Approximate values from a learned model for possibly hypothetical materials (not simulated directly):

According to ML-hybrid DFT (HSE06), Mn27O26 [Fm-3m] has a density of 5.44 g/cm³.
According to ML-DFT (r2SCAN), Zn3Cu3Ag9Po2 [Fddd] has a lowest of the three principal unscreened plasma energies of 3.71 eV.